Ca$_4$As$_2$S in No. 227 by ML-r²SCAN+rVV10 → incompressibility 41 GPa